These calculated values have been blurred a little, so none is exact

{"compound": "zinc-blende GaAs", "space_group": "F-43m", "system": "C on As's site next to Cu on Ga's site", "method": "approximate HSE06", "remark": "C_As–Cu_Ga(0) may not be converged", "binding energy (positive if they attract) (between neutral defects) [eV]": -0.74}
{"compound": "α-Al2O3", "space_group": "R-3c", "system": "Hf on Al's site next to Mg on Al's site", "method": "approximate HSE06", "transition level above valence band (-1/-2) [eV]": 8.04}
{"compound": "4H-silicon carbide", "system": "O–O complex (O_i–O_C)", "method": "approximate HSE06", "transition level above valence band (+2/0) [eV]": 0.11}
{"compound": "indium phosphide", "space_group": "F-43m", "system": "In-vacancy-assisted migration of In-site Ca, zinc-blende, q=-4", "method": "approximate r²SCAN", "remark": "The guest and the vacancy have formal charges of one sign, so they may repel, and be kept together only by the definition", "migration barrier (in all three dimensions) [eV]": 1.99}
{"compound": "germanium-I", "system": "N-vacancy complex (V_Ge–N_Ge)", "method": "approximate HSE06", "binding energy (positive if they attract) (between neutral defects) [eV]": 1.6}
{"compound": "monoclinic hafnia", "system": "vacancy–Sn complex (V_O–Sn_Hf)", "method": "approximate HSE06", "binding energy (positive if they attract) (Sn_Hf(0) + v_O(+2) → Sn_Hf–v_O(+2)) [eV]": 0.34}
{"compound": "rutile germania", "space_group": "P42/mnm", "system": "N on the O site", "method": "approximate HSE06", "remark": "the host may rearrange around N_O(+4)", "transition level above valence band (+4/0) [eV]": 0.88}
{"compound": "wurtzite ZnO", "space_group": "P63mc", "system": "F on O's site next to a vacancy of Zn", "method": "approximate HSE06", "transition level above valence band (0/-1) [eV]": 0.57}
{"compound": "m-zirconium dioxide", "system": "Sr–F complex (Sr_Zr–F_O)", "method": "approximate HSE06", "remark": "the host may rearrange around F_O–Sr_Zr(+1); the host may rearrange around Sr_Zr(0)", "binding energy (positive if they attract) (F_O(+1) + Sr_Zr(0) → F_O–Sr_Zr(+1)) [eV]": 0.54}
{"compound": "beta-gallium(III) oxide", "system": "vacancy–Ge complex (V_O–Ge_Ga)", "method": "approximate HSE06", "binding energy (positive if they attract) (between neutral defects) [eV]": 0.26}
{"compound": "HfZrO4", "space_group": "Pc", "system": "Al on Hf's site next to W on Hf's site, an ordered alloy", "method": "approximate HSE06", "binding energy (positive if they attract) (Al_Hf(-1) + W_Hf(+2) → Al_Hf–W_Hf(+1)) [eV]": 0.93}
{"compound": "CuAu-I ordered In0.5Ga0.5As", "space_group": "P-4m2", "system": "vacancy–Si complex (V_In–Si_In), alloy in an ordered configuration", "method": "approximate HSE06", "remark": "v_In can rearrange into a lower defect", "binding energy (positive if they attract) (Si_In(+1) + v_In(-2) → Si_In–v_In(-1)) [eV]": 0.89}